These calculated values have been blurred a little, so none is exact

Formula & Symmetry & Case & Functional & Remark & Result \\
\hline
zinc-blende boron nitride & F$\bar{4}$3m & interstitial tungsten diffusion, q=+2 & approximate r2SCAN & - & migration barrier (in all three dimensions) 2.19 eV \\
molybdenite (moly disulfide) & P6$_{3}$/mmc & fluorine at the sulfur position adjacent to hydrogen in an interstitial position & approximate HSE06 & - & transition level above valence band (0/-1) 0.29 eV \\
wurtzite gallium mononitride & P6$_{3}$mc & titanium–vacancy pair moving on the gallium sublattice, q=-2 & approximate r2SCAN & - & migration barrier (within the (0 0 1) plane) 1.9 eV \\
hexagonal lanthanum sesquioxide & P$\bar{3}$m1 & yttrium at the lanthanum position adjacent to hydrogen in an interstitial position & approximate HSE06 & - & binding energy (positive if they attract) (Y_La(0) + H_i(-1) → Y_La–H_i(-1)) 0.31 eV \\
alpha-Al2O3 & R-3c & Hf on Al's site next to interstitial H & approximate HSE06 & - & binding energy (positive if they attract) (Hf_Al(0) + H_i(-1) → Hf_Al–H_i(-1)) 1.32 eV \\
wurtzite aluminium nitride & - & cadmium at the aluminum position & approximate HSE06 & - & transition level below conduction band (0/-1) 4.96 eV \\
rutile titanium(IV) oxide & P4$_{2}$/mnm & fluorine at the oxygen position adjacent to an oxygen monovacancy & approximate HSE06 & sensitive to the host's soft mode & transition level above valence band (+1/0) 2.87 eV \\
Y3Al5O12 & Ia-3d & Sn migration by the interstitial mechanism, garnet, charge +2 & approximate r2SCAN & - & migration barrier (in all three dimensions) 0.73 eV \\
elemental silicon-I & - & substitutional antimony atom adjacent to nitrogen in an interstitial position & approximate HSE06 & - & transition level above valence band (+2/+1) 0.06 eV \\
beta-Ga2O3 & C2/m & Be on Ga's site next to S on O's site & approximate HSE06 & - & transition level above valence band (+1/-1) 1.2 eV \\
alpha-quartz silicon(IV) oxide & - & sulfur at the oxygen position adjacent to hydrogen in an interstitial position & approximate HSE06 & - & transition level above valence band (+1/-1) 4.71 eV \\
ordered zinc-blende Si$_{0.5}$Ge$_{0.5}$ & F$\bar{4}$3m & interstitial nitrogen diffusion, q=-1 & approximate r2SCAN & - & migration barrier (in all three dimensions) 1.42 eV \\